Machine-learning estimates, not calculations

ML-HSE06 gives interstitial Cl next to interstitial Fe in monoclinic ZrO2 (P21/c) (remark: shallow levels aren't counted) a (3+/2+) CTL above the VBM of 2.05 eV.
ML-estimated HSE06 gives strontium diffusing interstitially in wurtzite BeO (2+ charge state) a migration barrier of 1.66 eV.
surrogate HSE06 gives the (Fe(Al)–In(Al)) defect complex in sapphire (Al2O3) a pair binding energy (positive = bound) for (Fe(Al)–In(Al))³⁻ from Fe(Al)²⁻ + In(Al)⁻ of 0.13 eV.
surrogate HSE06 predicts that S on As's site next to interstitial Ni in zinc-blende GaAs (F-43m) has a pair binding energy (positive = bound) for neutral pair from neutral constituents of 0.09 eV.
ML-estimated HSE06 gives iron diffusing interstitially in polar orthorhombic HfO2 (neutral charge state) a migration barrier of 1.45 eV.
surrogate HSE06 predicts that the (Sb(C)–K(i)) defect complex in cubic diamond (C) has a pair binding energy (positive = bound) for (Sb(C)–K(i))²⁺ from Sb(C)⁺ + K(i)⁺ of -1.22 eV.
surrogate HSE06 gives Au on C's site next to Ga on C's site in 4H-SiC (P63mc) a pair binding energy (positive = bound) for (Au(C)–Ga(C))⁺ from Au(C)⁺ + Ga(C)⁰ of 0.95 eV.
ML-predicted HSE06 predicts that the (Br(O)–W(In)) defect complex in cubic In2O3 has a pair binding energy (positive = bound) for neutral pair from neutral constituents of -0.6 eV.
ML-HSE06 predicts that the (Ag(Si)–N(i)) defect complex in Si-I (remark: shallow levels aren't counted) has a (0/−) CTL above the VBM of 0.78 eV.
ML-HSE06 gives the (Ba(Si)–Hf(Si)) defect complex in beta-Si3N4 (#176) a pair binding energy (positive = bound) for neutral pair from neutral constituents of 0.79 eV.
ML-HSE06 gives Cl on O's site next to interstitial Cl in cubic Y2O3 (Ia-3) a pair binding energy (positive = bound) for neutral pair from neutral constituents of 3.24 eV.
ML-predicted HSE06 predicts that the (Re(Ti)–H(i)) defect complex in antiferrodistortive SrTiO3 has a pair binding energy (positive = bound) for Fermi level at the host's own trapped hole's level of 0 eV.
surrogate HSE06 predicts that Lu on Ga's site next to Mn on Ga's site in wurtzite GaN (P63mc) has a pair binding energy (positive = bound) for (Lu(Ga)–Mn(Ga))⁰ from Lu(Ga)⁰ + Mn(Ga)⁰ of 0.22 eV.
surrogate HSE06 gives the (As(S)–F(S)) defect complex in 2H-MoS2 (#194) a pair binding energy (positive = bound) for Fermi level at the conduction band minimum of 0.12 eV.
ML-estimated HSE06 predicts that the (V(Si)–Na(i)) defect complex in alpha-quartz SiO2 has a pair binding energy (positive = bound) for neutral pair from neutral constituents of 5.52 eV.
estimated HSE06 predicts that sulfur diffusing interstitially in zincblende InP (2- charge state) has a migration barrier of 1.17 eV.
ML-predicted HSE06 gives P on Ga's site next to a vacancy of Ga in β-Ga2O3 (C2/m) a pair binding energy (positive = bound) for neutral pair from neutral constituents of 6.01 eV.
ML-predicted HSE06 predicts that Ca on Zn's site next to Li on Zn's site in wurtzite ZnO (P63mc) has a pair binding energy (positive = bound) for neutral pair from neutral constituents of 0.18 eV.
estimated HSE06 gives nickel diffusing interstitially in cuprite Cu2O (3+ charge state) a migration barrier of 0.74 eV.
ML-predicted HSE06 predicts that the (C(N)–Mn(Al)) defect complex in wurtzite AlN (#186) (remark: shallow levels aren't counted) has a (5+/+) CTL above the VBM of 0.09 eV.
surrogate HSE06 gives the (F(Se)–Mn(Zn)) defect complex in zincblende ZnSe (remark: shallow levels aren't counted) a (+/0) CTL above the VBM of 1.28 eV.
ML-predicted r2SCAN gives Au migration by the interstitial mechanism in BN (F-43m) (zinc-blende, charge -1) a migration barrier of 1.43 eV.
ML-predicted HSE06 gives the (Si(La)–Si(La)) defect complex in hexagonal La2O3 a pair binding energy (positive = bound) for (Si(La)–Si(La))²⁻ from Si(La)⁻ + Si(La)⁻ of 0.65 eV.
estimated HSE06 gives the (F(i)–Mn(i)) defect complex in 2H-WSe2 a pair binding energy (positive = bound) for Fermi level in the middle of the gap of 0.83 eV.
estimated HSE06 gives As migration by the interstitial mechanism in SnO2 (P42/mnm) (rutile, charge -1) a migration barrier of 0.94 eV.
ML-predicted HSE06 predicts that the (Sc(Sn)–N(i)) defect complex in romarchite (SnO) has a pair binding energy (positive = bound) for (Sc(Sn)–N(i))⁰ from Sc(Sn)⁻ + N(i)⁺ of 0.84 eV.
ML-predicted HSE06 gives C on O's site next to Fe on Zr's site in HfZrO4 (Pc) (an ordered alloy) a pair binding energy (positive = bound) for (C(O)–Fe(Zr))²⁺ from C(O)³⁺ + Fe(Zr)⁻ of 2.7 eV.
surrogate HSE06 predicts that silver diffusing interstitially in zincblende ZnTe (2+ charge state) has a migration barrier of 0.41 eV.
ML-estimated HSE06 predicts that N on O's site next to interstitial Cr in cubic Sc2O3 (Ia-3) (remark: shallow levels aren't counted) has a (+/0) CTL above the VBM of 3.65 eV.
ML-HSE06 predicts that B on Al's site next to N on O's site in rhombohedral LaAlO3 (R-3c) has a pair binding energy (positive = bound) for (B(Al)–N(O))⁺ from B(Al)⁰ + N(O)⁺ of 0.95 eV.
estimated HSE06 predicts that migration of the Zr(B)–V(B) pair in zincblende BAs (2- charge state) has a migration barrier of 3.96 eV.
ML-HSE06 predicts that the (Li(Ti)–V(Ti)) defect complex in anatase TiO2 (#141) (remark: shallow levels aren't counted) has a (3−/7−) CTL above the VBM of 2.18 eV.